Bi6Gd16Lu8O45 in R3m, H at an interstitial site (H(i)), at the defect's most favorable μ limit | ML-r2SCAN with HSE06 band edges (remark: further charges may be stable) | defect formation energy at mid-gap: 0.48 eV
dibarium stannate in Pna21, native O interstitial (O(i)), at the defect's most favorable μ limit | ML-r2SCAN with HSE06 band edges (remark: further charges may be stable) | defect formation energy at mid-gap: 1.39 eV
MgN2Ti in R-3m, Mg vacancy (V(Mg)), at the defect's most favorable μ limit | ML-r2SCAN with HSE06 band edges (remark: further charges may be stable) | defect formation energy at mid-gap: 2.60 eV
Ba2O7Si2Zn in C2/c, Pr incorporated on the Ba sublattice (Pr(Ba)), at the defect's most favorable μ limit | ML-r2SCAN with HSE06 band edges (remark: further charges may be stable) | defect formation energy at mid-gap: -0.08 eV
Be2NiO3 in Cmc21, native Ni interstitial (Ni(i)), at the defect's most favorable μ limit | ML-r2SCAN with HSE06 band edges (remark: further charges may be stable) | defect formation energy at mid-gap: 4.29 eV
LiInMo3O8 in P3m1, interstitial H, in the growth that favours it most | ML-r2SCAN with HSE06 band edges (remark: further charges may be stable) | defect formation energy at mid-gap: 0.90 eV
copper indium selenide in I-42d, Na at an interstitial site (Na(i)) | an ML model of the study of a defect (r2SCAN, against HSE06's band edges) (remark: further charges may be stable) | defect formation energy at mid-gap under the most favorable growth conditions: 1.06 eV
AlAs2K3 in P-1, Si incorporated on the Al sublattice (Si(Al)), at the defect's most favorable μ limit | ML-r2SCAN+rVV10 with HSE06 band edges (remark: further charges may be stable) | defect formation energy at mid-gap: 0.04 eV